Surrogate-model predictions

ML-predicted r²SCAN+rVV10 gives orthorhombic ZnSiN$_{2}$(010) covered by orthorhombic HfSi(210) (remark: this method failed a lab check: work of separation) an ideal work of separation (W$_{sep}$) of 2.4 J/m².

ML-predicted r²SCAN+rVV10 predicts that P213 CoSi(100) on I41md NbAs(001) has an ideal work of separation (W$_{sep}$) of 4.2 J/m².

ML-predicted r²SCAN+rVV10 predicts that hexagonal Ti(0001) covered by B$_{27}$-TiB(001) has an ideal work of separation (W$_{sep}$) of 5.5 J/m².

ML-predicted r²SCAN+rVV10 predicts that cubic Si(111) covered by tetragonal CaMoO$_{4}$(112) has an ideal work of separation (W$_{sep}$) of 1.5 J/m².